Values estimated by a neural network for real and hypothetical materials:

When RhAg2KCl6 (R-3, #148) is calculated with ML-r²SCAN shifted to the HSE06 gap, the index of refraction at 589 nm for light polarized perpendicular to the c-axis is 1.98.
When PbPdZnNa3F11 (I4/mcm, #140) is calculated with ML-r²SCAN shifted to the HSE06 gap, the index of refraction at 589 nm for light polarized perpendicular to the c-axis is 1.59.
We ran ML-r²SCAN shifted to the HSE06 gap on Rh2ZrTiSb2 (R3m, #160) and found that its index of refraction at 589 nm for light polarized perpendicular to the c-axis is 4.94.
When BiCs2KCl6 (R3, #146) is calculated with ML-r²SCAN+rVV10 shifted to the HSE06 gap, the index of refraction at 589 nm for light polarized perpendicular to the c-axis is 1.80.
We ran ML-r²SCAN+rVV10 shifted to the HSE06 gap on RbI2F (P4/mmm) and found that its index of refraction at 589 nm for light polarized perpendicular to the c-axis is 1.79.
When CaRbCsBr4 (I4mm, #107) is calculated with ML-r²SCAN+rVV10 shifted to the HSE06 gap, the index of refraction at 589 nm for light polarized perpendicular to the c-axis is 1.69.
We ran ML-r²SCAN shifted to the HSE06 gap on BeSr2N2 (I4/mmm, #139) and found that its index of refraction at 589 nm for light polarized perpendicular to the c-axis is 2.15.
We ran ML-r²SCAN shifted to the HSE06 gap on Fe4BaP10 (R3m, #160) and found that its index of refraction at 589 nm for light polarized perpendicular to the c-axis is 4.60.
We ran ML-r²SCAN shifted to the HSE06 gap + spin-orbit coupling on LiPaAsN (P4/nmm) and found that its index of refraction at 589 nm for light polarized perpendicular to the c-axis is 4.17.
When AlBiSeCl4 (I-4, #82) is calculated with ML-r²SCAN shifted to the HSE06 gap + spin-orbit coupling, the index of refraction at 589 nm for light polarized perpendicular to the c-axis is 2.30.
When ZnNaP (P-62m, #189) is calculated with ML-r²SCAN+rVV10 shifted to the HSE06 gap, the index of refraction at 589 nm for light polarized perpendicular to the c-axis is 3.34.
We ran ML-r²SCAN+rVV10 shifted to the HSE06 gap on Ca2Fr3Br7 (I4/mmm, #139) and found that its index of refraction at 589 nm for light polarized perpendicular to the c-axis is 1.76.
We ran ML-r²SCAN+rVV10 shifted to the HSE06 gap on CdCs4Sb2 (R-3m, #166) and found that its index of refraction at 589 nm for light polarized perpendicular to the c-axis is 2.64.
When Ca3Cu2Ge5I30 (R3) is calculated with ML-r²SCAN shifted to the HSE06 gap, the index of refraction at 589 nm for light polarized perpendicular to the c-axis is 2.34.
When PtCs2I4F2 (P61, #169) is calculated with ML-r²SCAN+rVV10 shifted to the HSE06 gap, the index of refraction at 589 nm for light polarized perpendicular to the c-axis is 2.52.
We ran ML-r²SCAN+rVV10 shifted to the HSE06 gap on Na2Ca3YTlBr12 (R3) and found that its index of refraction at 589 nm for light polarized perpendicular to the c-axis is 1.84.
We ran ML-r²SCAN shifted to the HSE06 gap on Ga2SiS (I-42d) and found that its index of refraction at 589 nm for light polarized perpendicular to the c-axis is 3.58.
When Tl2GeSe (I-42d) is calculated with ML-r²SCAN+rVV10 shifted to the HSE06 gap, the index of refraction at 589 nm for light polarized perpendicular to the c-axis is 3.90.
When BiCaS2F (P4/nmm, #129) is calculated with ML-r²SCAN shifted to the HSE06 gap + spin-orbit coupling, the index of refraction at 589 nm for light polarized perpendicular to the c-axis is 3.41.
When MnAg2F6 (I4/mmm, #139) is calculated with ML-r²SCAN+U shifted to the HSE06 gap, the index of refraction at 589 nm for light polarized perpendicular to the c-axis is 1.98.
We ran ML-r²SCAN+U shifted to the HSE06 gap on WFe3Sn2As6O24 (P-4m2, #115) and found that its index of refraction at 589 nm for light polarized perpendicular to the c-axis is 1.98.
When ZrUSrO6 (P-31c, #163) is calculated with ML-r²SCAN shifted to the HSE06 gap + spin-orbit coupling, the index of refraction at 589 nm for light polarized perpendicular to the c-axis is 2.06.
We ran ML-r²SCAN+rVV10 shifted to the HSE06 gap on Sr5P2OS (I4mm, #107) and found that its index of refraction at 589 nm for light polarized perpendicular to the c-axis is 2.72.
When RuBa4O6 (R-3c, #167) is calculated with ML-r²SCAN shifted to the HSE06 gap, the index of refraction at 589 nm for light polarized perpendicular to the c-axis is 2.20.
When AlRhZn3O6 (R3m, #160) is calculated with ML-r²SCAN shifted to the HSE06 gap, the index of refraction at 589 nm for light polarized perpendicular to the c-axis is 2.11.
We ran ML-r²SCAN+rVV10 shifted to the HSE06 gap on Cs4USe4 (I-42m) and found that its index of refraction at 589 nm for light polarized perpendicular to the c-axis is 1.98.
When Mo2MnBa3F18 (P42/mcm, #132) is calculated with ML-r²SCAN shifted to the HSE06 gap, the index of refraction at 589 nm for light polarized perpendicular to the c-axis is 1.60.
We ran ML-r²SCAN shifted to the HSE06 gap on Ba10N5ClBr4 (R-3m, #166) and found that its index of refraction at 589 nm for light polarized perpendicular to the c-axis is 2.35.
When ZrHgO3 (R-3c, #167) is calculated with ML-r²SCAN shifted to the HSE06 gap, the index of refraction at 589 nm for light polarized perpendicular to the c-axis is 2.36.
We ran ML-r²SCAN+rVV10 shifted to the HSE06 gap on Mn2BaSb2 (P-3m1, #164) and found that its index of refraction at 589 nm for light polarized perpendicular to the c-axis is 4.03.
When Sr2SI2 (P-3m1, #164) is calculated with ML-r²SCAN+rVV10 shifted to the HSE06 gap, the index of refraction at 589 nm for light polarized perpendicular to the c-axis is 2.02.
When In7AlAs8 (P3m1) is calculated with ML-r²SCAN+rVV10 shifted to the HSE06 gap, the index of refraction at 589 nm for light polarized perpendicular to the c-axis is 3.75.